| compound | theory | remark | valence offset (film less substrate) [eV] |
|---|---|---|---|
| P-421m barium triselenide (001)/Imm2 SrSi6N8(010) junction | ML-r2SCAN+rVV10 with HSE06 band edges | - | 0.6 |
| Fm-3m barium fluoride (111)/Pnma neodymium orthoborate (100) junction, lattice match 2 | ML-r2SCAN+rVV10 with HSE06 band edges | 4f levels left out | -2.4 |
| I41/a barium tungstate (001)/P21/c zirconia(11-1) junction | ML-r2SCAN+rVV10 with HSE06 band edges | - | -1.0 |
| Pnma Cd2GeAs4(100) on Pmn21 Cu2CdSiS4(010) | ML-r2SCAN+rVV10 with HSE06 band edges | - | 0.9 |
| Fm-3m tin telluride (100)/I-42m Cu2CdSiTe4(001) junction | ML-r2SCAN+rVV10 with HSE06 band edges | - | 0.6 |
| P4mm PbTiO3(100) on Pm-3m CsCl(110) | ML-r2SCAN+rVV10 with HSE06 band edges | - | 1.4 |
| I-42d copper aluminum disulfide (101)/Cm ScAl3N4(010) [wurtzite (11-20)] junction | ML-r2SCAN+rVV10 with HSE06 band edges | - | 1.1 |
| Pca21 ZrO2(210) on R-3m Sb2Te3(0001) | ML-r2SCAN+rVV10 with HSE06 band edges | - | -2.5 |